Hf$_2$MgZn$_4$Ga$_4$Rh$_{11}$ (No. 1) / ML-hybrid DFT (HSE06) / predicted E$_{gap}$ 0.00 eV
ScCrV2O6 (R3) / ML-hybrid DFT (HSE06) / predicted E$_{gap}$ 2.56 eV